Machine-learning estimates, not calculations

α-quartz silicon(IV) oxide, O-K pair (O_i–K_i) / estimated HSE06 / binding energy of the complex (EF = Ev + Eg/2, energy cost of separating the pair): 2.1 eV
polar orthorhombic hafnium(IV) oxide (space group Pca21), Y-K pair (Y_Hf–K_Hf) / surrogate HSE06 / binding energy of the complex ((K_Hf–Y_Hf)⁺ from K_Hf⁺ + Y_Hf⁰, energy cost of separating the pair): 0.35 eV
β-gallium sesquioxide (space group C2/m), Sr-Fe pair (Sr_Ga–Fe_Ga) / ML-HSE06 (remark: shallow levels aren't counted) / (0/-) thermodynamic transition level above the valence band edge: 1.33 eV
cubic gallium monoarsenide, Sb-Ga pair (Sb_Ga–Ga_As) / estimated HSE06 / binding energy of the complex (EF = Ev + Eg/2, energy cost of separating the pair): 1.8 eV
diamond cubic elemental silicon, Co-Ag pair (Co_i–Ag_Si) / estimated HSE06 / binding energy of the complex ((Ag_Si–Co_i)⁻ from Ag_Si⁻ + Co_i⁰, energy cost of separating the pair): 1.39 eV
theta-aluminum(III) oxide (space group C2/m), K-vacancy pair (K_i–Va_Al) / surrogate HSE06 (remark: shallow levels aren't counted) / (0/-) thermodynamic transition level above the valence band edge: 1.35 eV
tetragonal strontium titanium trioxide, Cr-Ga pair (Cr_i–Ga_Ti) / surrogate HSE06 (remark: shallow levels aren't counted) / (3+/2+) thermodynamic transition level above the valence band edge: 0.41 eV
diamond-cubic Ge (space group Fd-3m), Si on Ge's site next to Te on Ge's site / estimated HSE06 / binding energy of the complex (neutral pair from neutral constituents, energy cost of separating the pair): -0.08 eV
hexagonal germanium(IV) oxide, vacancy-S pair (Va_Ge–S_O) / ML-predicted HSE06 (remark: shallow levels aren't counted) / (0/2-) thermodynamic transition level below the conduction band edge: 1.19 eV
CaF2 (space group Fm-3m), Cl migration by the vacancy mechanism, fluorite-type, on F's site, paired with a vacancy of F, charge +3 / ML-r2SCAN / migration barrier: 1.61 eV
monoclinic zirconium(IV) oxide (space group P21/c), W-Ba pair (W_Zr–Ba_Zr) / ML-predicted HSE06 (remark: shallow levels aren't counted) / (3+/2+) thermodynamic transition level above the valence band edge: 0.27 eV
magnesium monoxide (space group Fm-3m), Cu-B pair (Cu_i–B_Mg) / ML-HSE06 (remark: shallow levels aren't counted) / (0/-) thermodynamic transition level above the valence band edge: 6.25 eV
wurtzite GaN (space group P63mc), La on Ga's site next to P on N's site / estimated HSE06 / binding energy of the complex (EF = Ev + Eg/2, energy cost of separating the pair): -0.38 eV